{"formula": "Mg7BFe8O16", "sg": "#2", "xc": "ML-r2SCAN", "max. atomic moment [Bohr magnetons]": 3.46}
{"formula": "Au4Pd2Ga5Zr3Mg6", "sg": "#36", "xc": "ML-r2SCAN", "imaginary part of the interband dielectric function at 3 eV": 14.5}